formula & symmetry & case & theory & remark & result \\
\hline
Mg(0001) on TiO2(110) (rutile structure) & - & - & ML-r2SCAN+rVV10 with HSE06 band edges & - & Schottky barrier to the conduction band 0.3 eV \\
Rb-La-Ga-Pd compound RbLa$_2$Ga$_7$Pd$_3$ & I-42m, No. 121 & - & ML-r²SCAN & - & E$_{form}$ -0.6 eV per atom \\
Y-Ir-Ru compound Y$_2$Ir$_3$Ru & R-3m, No. 166 & (01-15) facet & ML-r²SCAN & - & work function 3.9 eV \\
monolayer ZrS3 on Mo(111) & - & - & ML-r2SCAN+rVV10 & - & unrelaxed work of adhesion 5.2 J/m² \\
MgMnGa$_2$O$_6$ (magnesium manganese gallium oxide) & Fmmm, No. 69 & - & ML-r2SCAN+U & - & m$_e$* 2.0 m₀ \\
InAs channel with an a-Ta$_{0.8}$La$_{0.2}$O$_{2.3}$ dielectric & - & - & ML-r2SCAN with hybrid band edges & a learned potential made the glass; this method failed a lab check & conduction band discontinuity (barrier for electrons) 2.8 eV \\
amorphous Ag29Ge26S45 & - & - & ML-r2SCAN+rVV10 & a learned potential made the glass & formation energy per atom -0.1 eV per atom \\
Hg$_5$TeSeO$_3$ & Pmm2, No. 25 & - & ML-r²SCAN & - & predicted VBM–CBM gap 0.0 eV \\
LiMgAlP$_2$ (lithium magnesium aluminum phosphide) & P2$_1$/c, No. 14 & (11-1) facet, from the bulk band edges & ML-r²SCAN & - & ionization energy 4.6 eV \\
Sc$_7$NiSe$_5$ (scandium nickel selenide) & Cmcm, No. 63 & - & ML-r2SCAN+rVV10 & - & shear modulus G 47 GPa \\
PdBi$_2$S$_4$ (palladium bismuth sulfide) & Cm, No. 8 & - & ML-r²SCAN & - & E$_{form}$ -0.4 eV per atom \\
Hf$_4$Mn$_2$Cr$_4$N$_{11}$ (hafnium manganese chromium nitride) & C222$_1$, No. 20 & - & ML-r²SCAN & - & bulk elastic modulus 229 GPa \\